Estimated by a model fitted to DFT

bulk hexagonal BN, Cu_B-Sr_B complex
functional: ML-estimated HSE06
fixed-charge binding energy (q = -1): 1.65 eV

β-Ga2O3 in C2/m, Be_i-H_i pair
functional: ML-predicted HSE06
fixed-charge binding energy for Be_i(0) + H_i(+1) → Be_i–H_i(+1): 0.45 eV

cuprite Cu2O, interstitial C atom and one Li atom in an interstitial position side by side
functional: ML-predicted HSE06
stabilization energy of the pair in C_i(-1) + Li_i(0) → C_i–Li_i(-1): 1.71 eV

cubic Sc2O3 in Ia-3, complex of a C_O substitution and a vacant O site
functional: ML-HSE06
binding energy (positive if they attract) (C_O(+2) + v_O(+2) → C_O–v_O(+4)): -0.1 eV

sinoite (Si2N2O), C on N's site next to Mg on Si's site
functional: ML-predicted HSE06
binding energy associated with C_N(0) + Mg_Si(0) → C_N–Mg_Si(0): 0.94 eV

crystalline InGaZnO4, with Ga and Zn ordered in rows, nearest-neighbor pair of a Mn interstitial and Si at a Ga site
functional: surrogate HSE06
pair binding energy (Si_Ga(+1) + Mn_i(+1) → Si_Ga–Mn_i(+2)): -0.2 eV

diamond-cubic Ge in Fd-3m, Cu_i defect directly beside one H atom in an interstitial position
functional: surrogate HSE06
association energy for Cu_i(+1) + H_i(-1) → Cu_i–H_i(0): 1 eV

Hf0.5Zr0.5O2 in hafnia's polar orthorhombic form, with Hf and Zr in alternate (001) planes, complex of Si at a Zr site and Ta at a Zr site
functional: surrogate HSE06
pair binding energy (Si_Zr(-2) + Ta_Zr(-3) → Si_Zr–Ta_Zr(-5)): -0.6 eV

rhombohedral LaAlO3, I_O-Sb_Al complex
functional: ML-HSE06
binding energy (positive if they attract) (I_O(+1) + Sb_Al(+2) → I_O–Sb_Al(+3)): -0.24 eV

2H-MoS2 in P63/mmc, nearest-neighbour pair of one F atom in place of a host S atom and Sn occupying one Mo site
functional: ML-estimated HSE06
complex binding energy, F_S(0) + Sn_Mo(-2) → F_S–Sn_Mo(-2): 0.75 eV

anatase TiO2, single P atom replacing Ti paired with a single Nb atom replacing Ti at nearest-neighbour distance
functional: ML-estimated HSE06
binding energy (positive if they attract) (between neutral defects): 0.24 eV

silicon, P_Si substitution paired with a K_i interstitial
functional: ML-HSE06
binding energy (positive if they attract) (between neutral defects): 0.08 eV

zinc-blende InP, Te on the P site beside Ga on the P site
functional: ML-estimated HSE06
binding energy with the Fermi level at the valence band's top: -0.24 eV

monoclinic ZrO2, Ga on O's site next to Zn on Zr's site
functional: ML-predicted HSE06
binding energy (positive if they attract) (Ga_O(+5) + Zn_Zr(-2) → Ga_O–Zn_Zr(+3)): 3.7 eV

wurtzite GaN, Sr-on-Ga substitution in the first coordination shell of the Cl_i defect
functional: ML-predicted HSE06
Fermi-level-dependent binding energy at the conduction band's bottom: 0.23 eV

C in Fd-3m, nearest-neighbour pair of interstitial H and an interstitial Fe atom
functional: ML-predicted HSE06
binding energy of the complex formed via Fe_i(+1) + H_i(0) → Fe_i–H_i(+1): 1.93 eV

4H-SiC, complex of B substituting for C and interstitial Cr
functional: ML-predicted HSE06
energy gain upon B_C(-1) + Cr_i(+2) → B_C–Cr_i(+1): 1.96 eV

alpha-SnO in P4/nmm, extra Be atom between lattice sites as a nearest neighbour of one O atom in an interstitial position
functional: surrogate HSE06
binding energy (positive if they attract) (between neutral defects): 1.83 eV

α-quartz SiO2, C_Si-Na_Si complex
functional: ML-predicted HSE06
binding energy (positive if they attract) (C_Si(0) + Na_Si(-2) → C_Si–Na_Si(-2)): 1.46 eV

zinc-blende ZnTe, Be_Zn-V_Te pair
functional: ML-predicted HSE06
binding energy (positive if they attract) (Be_Zn(0) + v_Te(0) → Be_Zn–v_Te(0)): 0.09 eV

wurtzite BeO, Te on O's site next to interstitial H
functional: ML-HSE06
binding energy (positive if they attract) (Te_O(+2) + H_i(+1) → Te_O–H_i(+3)): -0.66 eV

zinc-blende GaAs, complex of the Ag-on-Ga substitution and Mg substituting for Ga at nearest-neighbour separation
functional: surrogate HSE06
energy lowering upon pairing, Ag_Ga(-1) + Mg_Ga(-1) → Ag_Ga–Mg_Ga(-2): -0.16 eV

tetragonal SrTiO3 in I4/mcm, In on Ti's site next to interstitial H
functional: ML-estimated HSE06
binding energy of the complex formed via In_Ti(-1) + H_i(+1) → In_Ti–H_i(0): -0.03 eV

α-Al2O3 in R-3c, Li replacing an Al atom beside Cl on the O site
functional: estimated HSE06
binding energy (positive if they attract) (Cl_O(+1) + Li_Al(-2) → Cl_O–Li_Al(-1)): 1.76 eV

cubic In2O3, complex of a Li atom occupying an In site and a F_i interstitial
functional: ML-HSE06
neutral binding energy: 1.2 eV

ceria (CeO2) in Fm-3m, Ba occupying one Ce site in the first coordination shell of Zn at a site normally held by Ce
functional: surrogate HSE06
binding energy with the Fermi level at mid-gap: 0.01 eV

o-HfO2 in Pca21, nearest-neighbor pair of an O interstitial and a Sn atom occupying a Hf site
functional: ML-estimated HSE06
E_B (neutral): 0.11 eV

zinc-blende AlAs, C on As's site next to interstitial Mn
functional: ML-estimated HSE06
binding energy with the Fermi level at the conduction band's bottom: 0.22 eV

zinc-blende GaP in F-43m, Hf_Ga-Sb_Ga pair
functional: ML-HSE06
energy gain upon Hf_Ga(+1) + Sb_Ga(+2) → Hf_Ga–Sb_Ga(+3): -0.64 eV

HfSiO4 in I41/amd, Cu_i defect adjacent to the F_O substitutional defect
functional: estimated HSE06
energy gain upon F_O(-1) + Cu_i(-1) → F_O–Cu_i(-2): 0.81 eV

zinc-blende CdTe, nearest-neighbour configuration of the Na_i defect and one I atom in place of a host Te atom
functional: surrogate HSE06
binding energy when E_F lies at mid-gap: -0.3 eV

A-type La2O3, Ge on La's site next to interstitial Be
functional: surrogate HSE06
pair binding energy at total charge -1: 1.19 eV